Estimates, from a fitted model

For each compound: ML-estimated atomic volume [Å³]; ML-estimated Debye temperature θ_D [K]; ML-estimated linear thermal expansion coefficient [10⁻⁶/K]
FLi2MnO4Sb = 10.9, 475, 15
As4Dy4Ni2Pb = 21, 253, 13
Dy3S4 = 21, 280, 12
GeO = 15.0, 380, 16
Lu2O6Sr3 = 15.7, 358, 11
CrF7FeK2 = 14.2, 384, 19
H5C6I0.9Cl0.1O = 12.2, 211, 31
CdO8PbS2 = 13.1, 310, 13